Machine-learning estimates for real and hypothetical materials (not calculations):

ML-r2SCAN+rVV10 and r2SCAN run on strontium bromide [P-62m] finished: polaron binding energy for electrons = 68 meV